Estimated by a model fitted to DFT

With ML-estimated r2SCAN+rVV10, we obtain for P21/c SrNb2O6 (010) on top of F-43m TmNiSb (110) a separation work of 1.29 J m-2.
Calculations on Fm-3m NaBr (100) on top of P-4m2 AlInP2 (100) [zincblende (110)] with ML-estimated r2SCAN+rVV10 yield a separation work of 0.25 J m-2.
With ML-estimated r2SCAN+rVV10, we obtain for Pmmn Ag3Sn (001) on top of P63/mmc MoSe2 (0001) (remark: this method failed a lab check: work of separation) a separation work of 0.5 J m-2.
Calculations on Pnma YAlO3 (001) on top of Pm-3m Sr3BiN (110) with ML-estimated r2SCAN+rVV10 yield a separation work of 0.98 J m-2.
Calculations on I4/mmm Ba2PbO4 (001) on top of R-3m NaYS2 (10-14) with ML-estimated r2SCAN+rVV10 yield a separation work of 0.83 J m-2.
Calculations on P21/c LaVO4 (001) on top of R-3m SrZrN2 (10-14) with ML-estimated r2SCAN+rVV10 yield a separation work of 1.07 J m-2.
Calculations on R-3m Bi2Te2S(0001) on P42/nmc HfO2(101) with ML-estimated r2SCAN+rVV10 yield a separation work of 0.32 J m-2.
With ML-estimated r2SCAN+rVV10, we obtain for Pb(001) on PbWO4(101) (scheelite structure) (remark: this method failed a lab check: a work of adhesion's change between two substrates) an ideal work of separation (W_sep) of 0.4 J m-2.
With ML-estimated r2SCAN+rVV10, we obtain for I4/mcm CuAl2 (211) on top of Im-3m Cs (100) a separation work of 0.93 J m-2.
With ML-estimated r2SCAN+rVV10, we obtain for I4/mcm Pt3Ge (211) on top of P4/mmm MnIr (112) a separation work of 3.99 J m-2.
With ML-estimated r2SCAN+rVV10, we obtain for Pm-3m Sr3BiN (110) on top of Fm-3m LiBr (100) a separation work of 0.39 J m-2.
Calculations on P-6m2 TaN (10-10) on top of P4/mmm NbIr (101) with ML-estimated r2SCAN+rVV10 yield a separation work of 3.18 J m-2.
Calculations on P63/mmc YCuO2 (11-20) on top of I4/mmm Ba2SnO4 (001) with ML-estimated r2SCAN+rVV10 yield a separation work of 1.28 J m-2.
With ML-estimated r2SCAN+rVV10, we obtain for Pnma Ir2Si(010) on Immm Nb3B4(001) a separation work of 4.98 J m-2.
With ML-estimated r2SCAN+rVV10, we obtain for P63/mmc C (0001) on top of P63/mmc BN (0001) (remark: this method failed a lab check: work of separation) a separation work of 0.44 J m-2.
Calculations on P212121 GeF2(101) on Pna21 BeSiN2(010) with ML-estimated r2SCAN+rVV10 yield a separation work of 1.35 J m-2.
With ML-estimated r2SCAN+rVV10, we obtain for I4/mcm CsN3 (101) on top of F-43m Li2AgSb (100) a separation work of 0.62 J m-2.
With ML-estimated r2SCAN+rVV10, we obtain for Fm-3m La (111) on top of Fm-3m Pt (100) a separation work of 4.85 J m-2.
Calculations on R-3c Ni3C (01-12) on top of P3221 SiO2 (10-11) with ML-estimated r2SCAN+rVV10 (remark: this method failed a lab check: work of separation) yield a separation work of 2.3 J m-2.
With ML-estimated r2SCAN+rVV10, we obtain for Cmcm ZrSi(010) on Pm-3m SrTiO3(110) (remark: this method failed a lab check: work of separation) a separation work of 1.23 J m-2.
With ML-estimated r2SCAN+rVV10, we obtain for Fm-3m ErSb (100) on top of P-3m1 SrMg2N2 (0001) (remark: this method failed a lab check: work of separation) a separation work of 0.9 J m-2.
Calculations on R-3m Sb2Te3(0001) on P21/m HfSe3(10-1) with ML-estimated r2SCAN+rVV10 yield a separation work of 0.29 J m-2.
With ML-estimated r2SCAN+rVV10, we obtain for P63/mmc AuSn (0001) on top of Pnma Ni2Ge (001) a separation work of 2.84 J m-2.
With ML-estimated r2SCAN+rVV10, we obtain for Fm-3m Pt (111) on top of Pnnm FeAs2 (101) (remark: this method failed a lab check: work of separation) a separation work of 3.13 J m-2.
Calculations on Pm-3m PrCd(111) on P4/mmm MnPt(101) with ML-estimated r2SCAN+rVV10 yield a separation work of 2.8 J m-2.
Calculations on rutile-structured GeO2 (110) covered by CoAl (110) with ML-estimated r2SCAN+rVV10 (remark: this method failed a lab check: a work of adhesion's change between two substrates) yield an ideal work of separation (W_sep) of 1.75 J m-2.
Calculations on P63/mmc NiAs(10-10) on Im-3m Fe(100) with ML-estimated r2SCAN+rVV10 yield a separation work of 2.83 J m-2.
With ML-estimated r2SCAN+rVV10, we obtain for Hf-ended SrHfO3 (101) covered by Al (111) (remark: this method failed a lab check: a work of adhesion's change between two substrates) an ideal work of separation (W_sep) of 1.31 J m-2.
With ML-estimated r2SCAN+rVV10, we obtain for I4/mcm CuAl2(110) on Pm-3m VTc(111) a separation work of 4.53 J m-2.
With ML-estimated r2SCAN+rVV10, we obtain for P-31m Li2ZrF6(10-10) on Pnma SrCaGe(100) a separation work of 0.54 J m-2.
With ML-estimated r2SCAN+rVV10, we obtain for P63/mmc V2GaC (0001) on top of I-42m Cu2ZnGeSe4 (101) (remark: this method failed a lab check: work of separation) a separation work of 3.42 J m-2.
With ML-estimated r2SCAN+rVV10, we obtain for Fm-3m Fe3Al (100) on top of P42/mnm MoO2 (100) a separation work of 2.85 J m-2.